Machine-learning estimates, not calculations

{"compound": "Pm-3m YPt3(100) with a Fm-3m LaH2(111) overlayer", "method": "ML-r2SCAN+rVV10", "work of separation [J/m²]": 3.46}
{"compound": "I4/mcm V5Si3(100) with a Fm-3m TaC(100) overlayer", "method": "ML-r2SCAN+rVV10", "work of separation [J/m²]": 3.26}